Machine-learning estimates for materials that may not exist

Within ML-DFT (r2SCAN), cubic La3Hf2TiPd18 (space group Fm-3m, no. 225) is found to have a real dielectric function ε_1(633 nm) of 17.

Within ML-DFT (r2SCAN), hexagonal CaAl2Ga9 (space group P6/mmm, no. 191) is found to have a real dielectric function ε_1(633 nm) of -39.

Within ML-DFT (r2SCAN), hexagonal SiSnPt (space group P-6c2, no. 188) is found to have a real dielectric function ε_1(633 nm) of -2.

Within ML-DFT (r2SCAN), monoclinic InPt3Zr2 (space group C2/m, no. 12) is found to have a real dielectric function ε_1(633 nm) of 4.